However they are worded, all statements below give machine-learned estimates of the named method's results, not calculations or measurements. Some random noise has been added.

Checked the surrogate r2SCAN segregation energy (minimum dopant energy over interface sites minus its energy within the semiconductor) for interstitial Mn where Y meets Si(110) (remark: an idealized interface) and got -2.87 eV.
With exchange and correlation described by surrogate r2SCAN, the interfacial dopant segregation energy for the In_Si substitutional defect at the boundary between Si(111) and a film of NbAu2 (relaxed from COD 1510446) (remark: an idealized interface) is -1.51 eV.
When Mg on the Si sublattice at the plane of contact between NiAl (CsCl type) and Si(110) (remark: an idealized interface) is treated with surrogate r2SCAN, the interfacial segregation energy (energy at the preferred interface site, taking the semiconductor interior as zero) is about -2.8 eV.
The interface segregation energy for the Mn interstitial at the buried interface of Gd-covered SiGe(001) (remark: an idealized interface), according to surrogate r2SCAN, is -3.82 eV.
Here the segregation energy (negative when the best interface site is more stable than a site inside the semiconductor) for the TaNi2/Si(111) heterointerface hosting an interstitial F atom (remark: an idealized interface) is given by surrogate r2SCAN as about -1.2 eV.
